Surrogate-model predictions (not simulated directly)

Calculations on a (10-1) slab of Gd1 Mo16 O44 in P1 (from the bulk band edges) with ML-DFT-HSE06 yield an ionization energy of 6.6 eV.
With an ML model of a dielectric-dependent hybrid + spin-orbit coupling, we obtain for the LaInO3/Ba0.5Pb0.5ZrO3 heterojunction, coherently strained to (001)-oriented SrHf0.75Ti0.25O3 (remark: this method failed a lab check) a hole barrier from the first layer into the second of -0.4 eV.
Calculations on Cr2O3(0001) (R-3c) covered by Ag(100) (Fm-3m), lattice match 2 with ML-r2SCAN+rVV10 (remark: this method failed a lab check) yield a work of separation of 1.2 J/m².
With ML-DFT-r2SCAN, we obtain for Co13 Ni2 in Cmmm a bulk modulus of 213 GPa.
Calculations on Al1 Fe1 Mg1 O4 in Imma with ML-r2SCAN+U and HSE06 yield an electronic permittivity of 3.6.
Calculations on the N_O defect in CaMgSi2O6 (calcium magnesium metasilicate) in C2/c with ML-DFT-HSE06 (remark: further charges may be stable) yield a transition level above valence band (0/-1) of 2.5 eV.
With ML-r2SCAN+rVV10, we obtain for K3Na9Bi4Se12 in C2/m a hole mass of 1.6 m_e.
Calculations on the InSb/In0.1875Al0.4375Ga0.375N heterojunction, coherently strained to (10−10)-oriented AlN with ML-HSE06 + spin-orbit coupling (remark: this method failed a lab check) yield a hole barrier from the first layer into the second of 2.3 eV.
Calculations on In1 Nb3 S6 in P-3 with ML-DFT-PBEsol yield a formation energy of -1.1 eV per atom.
Calculations on Ba1 F7 Mo1 in Pa-3 with ML-DFT-r2SCAN (remark: without LO-TO splitting) yield a highest zone-center phonon of 650 cm⁻¹.
Calculations on an isolated Ni solute atom in fcc gold with ML-DFT-r2SCAN yield a heat of solution from its element of 0.5 eV.
With ML-DFT-r2SCAN, we obtain for TaY deposited on HfO2, interfacial oxygen 2 nm⁻² (remark: a learned potential made the glass) a unrelaxed work of separation of 3.7 J/m².
Calculations on Hf1 La4 Pd2 Te8 in I-4 with ML-DFT-r2SCAN yield an electron effective mass of 1.0 electron masses.
With ML-DFT-r2SCAN, we obtain for a (10-11) slab of S1 Sb1 in P-6m2 a surface energy of 0.0 J/m².
With ML-r2SCAN with HSE06's shift, we obtain for amorphous Lu44S38Se18 (remark: a learned potential made the glass; this method failed a lab check) a predicted Tauc gap of 2.9 eV.
With ML-r2SCANh, we obtain for Al2 Li4 Nb4 O25 Ti5 in Cmc21 a formation energy of -3.1 eV per atom.